Estimates only: a machine-learned model predicted what each named method would give, and no value below is a calculation or measurement. Some random noise has been added.

Note on the V(110)/Mn5Si3-type Ti5Si3(10-10) junction incorporating Cl at a dose of 9.2e14 cm^-2 (remark: this method has passed no lab check, and failed one on pairs that react): relaxed adhesion energy (work per area to split the interface, minimized over which surface keeps the impurity) with estimated r2SCAN+rVV10 is 0.4 J/m².
For substitutional Bi on the Si site adjacent to an interstitial N atom in SiGe, the estimated HSE06 binding energy (drop in energy from two distant neutral defects to one neutral pair) is 1.44 eV.
Estimated r2SCAN predicts the segregation energy for an interstitial Li atom placed at the HfIr3-on-Si(111) interface (remark: an idealized interface) to be -0.83 eV.
In the estimated HSE06 description of quartz-type GeO2 containing interstitial Sc and one Ag atom in place of a host Ge atom as nearest neighbours, the pair dissociation energy (energy needed to split the neutral pair into isolated neutral defects) is 6.61 eV.
Evaluating the interstitial trapping energy (energy before capture minus energy after, neutral charge states throughout) for Cl at an interstitial site held at a monovacancy with four B substituted in its first shell in Si (Fd-3m) with estimated HSE06 gives about 5.05 eV.
The entry for an interface holding F impurities at 7.3e14 cm⁻² between Pd(111) and MoC(10-10) (tungsten carbide structure) (remark: this method has passed no lab check, and failed one on pairs that react) records the estimated r2SCAN+rVV10 work of separation (relaxed separated slabs minus the joined interface, per unit area, with the impurity on its preferred side) as about 1.2 J/m².
[estimated r2SCAN] The work of separation for Au(111) on NaF(001) (rock salt structure) with an amount of H equivalent to 0.33 ML trapped beneath the film (remark: not checked against measurements) is 0.1 J/m².
